| crystal | functional | remark | static dielectric constant |
|---|---|---|---|
| amorphous ZnO-GeO2-WO3-Al2O3 (molar ratio 55.2:24:16.7:4.2) | ML-DFT-r2SCAN | a learned potential made the glass | 11.1 |
| amorphous Se62As23Ga8Ag7 | ML-DFT-r2SCAN | a learned potential made the glass | 14.5 |